Estimates, from a fitted model

# ML-estimated fundamental band gap [eV]; ML-estimated coefficient of thermal expansion [×10⁻⁶ K⁻¹]; ML-estimated thermal conductivity [W/(m K)]; ML-estimated dielectric constant
Rb2IrO3 = 0.54 22 1.9 11
La2ZrPO6 = 3.99 9 2.2 20
Ca4SbPO = 1.61 15 1.8 21
Tm1.6Ga0.4O3 = 5.33 9 4.4 12
K3Ba8Sn3As7S17 = 2.16 17 0.64 12
YCuTe1.8O0.2 = 1.00 14 1.3 17
cubic TaCu6BrO5 (space group F-43m) = 2.21 10 1.0 11
Ba4RuO6 = 0.98 13 1.5 19
Mg(EuS2)2 = 2.00 10 2.3 12
Tb(CuS)3 = 1.64 13 1.0 15
Na2Zn3InGaSe7 = 2.42 13 1.2 9
Mg(BiS2)2 = 1.22 13 1.0 40
La2Bi2Mn3O12 = 1.58 11 1.7 37
NaSm2AgSnO6 = 3.22 12 1.4 18
CsZn2BCl2O3 = 6.34 17 2.0 4.9
RbH2I3O8.55S0.45 = 3.75 30 0.75 8
rhombohedral CdGeS3 (space group R-3) = 2.67 10 1.7 13
Rb2NaLaCl6 = 6.59 31 0.79 7.0
Mn0.11TePb0.89 = 0.41 19 1.3 230
Ge3Hg5S11 = 2.30 11 0.8 16
monoclinic CeEr2AsS7 (space group C2/c) = 1.85 11 1.0 15
Be0.12Cu0.88O = 1.67 6.5 4.4 10
ScMoN3 = 1.53 7.9 10 23
Mn0.75Cd0.25Br2 = 4.35 23 1.0 7.3